| Crystal | Symmetry | System | Theory | Surface energy per unit area [J/m2] |
|---|---|---|---|---|
| CaTi2S4 (calcium titanium sulfide) | P2/m | (110) surface | ML-r2SCAN+rVV10 | 0.65 |